Estimates for ideal, clean interfaces

| formula | method | remark | work of separation [J/m²] |
|---|---|---|---|
| TiSi(001)/Ta(100) junction | surrogate r2SCAN+rVV10 | - | 4.2 |
| P6/mmm LaZn5(11-21) on R-3m LiRhO2(10-14) | surrogate r2SCAN+rVV10 | this method failed a lab check: work of separation | 2.3 |
| Sb$_2$Te(0001)/Pt$_2$B(0001) junction | surrogate r2SCAN+rVV10 | - | 1.8 |
| interface between Rh(111) and La-terminated La$_2$SiO$_5$(010) | surrogate r2SCAN+rVV10 | this method failed a lab check: a work of adhesion's change between two substrates | 1.2 |